| Compound | Theory | Shortest distance across [Å] |
|---|---|---|
| tetragonal Ta5Ge3(101) deposited on orthorhombic RuSb2(010) | ML-r²SCAN+rVV10 | 2.57 |
| Fd-3m LaRu2(111) on C2/c ZnSiO3(100) | ML-r²SCAN+rVV10 | 2.27 |
| tetragonal V5Si3(100) deposited on tetragonal MnIr(110) | ML-r²SCAN+rVV10 | 2.29 |
| cubic ZrMo2(100) deposited on cubic TaC(100) | ML-r²SCAN+rVV10 | 2.13 |